Surrogate-model predictions

{"formula": "NdZn (111)/LaZn5 (0001)", "xc": "surrogate r²SCAN+rVV10", "work of separation (WoS) [J/m^2]": 2.8}
{"formula": "K2PdCl4 (001)/ZnO2H2 (001)", "xc": "surrogate r²SCAN+rVV10", "work of separation (WoS) [J/m^2]": 0.5}